Surrogate-model predictions

Calculations on P63/mmc WB2(0001) on P63/mmc Lu(10-10) with ML-r2SCAN+rVV10 yield an interfacial work of separation of 4.08 J m⁻².
Calculations on cubic ThN(100)/orthorhombic Pb₂OClF(010) with ML-r2SCAN+rVV10 (remark: this method failed a lab check: work of separation) yield an interfacial work of separation of 0.78 J m⁻².